Estimates for ideal, clean interfaces

P4₂/ncm AuI (001) on top of I4₁/amd ScVO₄ (110) by surrogate r²SCAN+rVV10 => interfacial work of separation 0.3 J m-2
Pbcn Mo₂C (101) on top of I4̄ BAsO₄ (100) by surrogate r²SCAN+rVV10 (remark: this method failed a lab check: work of separation) => interfacial work of separation 2.3 J m-2
P3̄m1 TiSe₂ (0001) on top of P6₃/mmc Dy (101̄1) by surrogate r²SCAN+rVV10 => interfacial work of separation 2.5 J m-2
P6₃/mmc Lu (101̄1) on top of Pnma PdGe (111) by surrogate r²SCAN+rVV10 => interfacial work of separation 3.9 J m-2
Pm3̄n Nb₃Sn (111) on top of Fm3̄m Pb (111) by surrogate r²SCAN+rVV10 => interfacial work of separation 2.2 J m-2
P63/mmc Ta2GaC(0001) on P-3m1 Ag2BaS2(0001) by surrogate r²SCAN+rVV10 (remark: this method failed a lab check: work of separation) => interfacial work of separation 2.1 J m-2
Pm3̄m LaSn₃ (100) on top of Pm3̄m Ca₃PN (100) by surrogate r²SCAN+rVV10 (remark: this method failed a lab check: work of separation) => interfacial work of separation 1.4 J m-2
Pm3̄m TbZn (100) on top of Pbcn Mo₂C (111) by surrogate r²SCAN+rVV10 => interfacial work of separation 3.9 J m-2
P2₁/m HfTe₃ (001) on top of I4/mmm Nd₂O₂Te (103) by surrogate r²SCAN+rVV10 (remark: this method failed a lab check: work of separation) => interfacial work of separation 0.6 J m-2
P6₃/mmc NbSe₂ (0001) on top of Pm3̄m AuZn (110) by surrogate r²SCAN+rVV10 => interfacial work of separation 0.9 J m-2
Fm-3m LiBr(100) on I-42m Cu2CdSiTe4(103) by surrogate r²SCAN+rVV10 => interfacial work of separation 0.2 J m-2
Fm3̄m YSb (100) on top of I4/mmm WSi₂ (001) by surrogate r²SCAN+rVV10 => interfacial work of separation 1.7 J m-2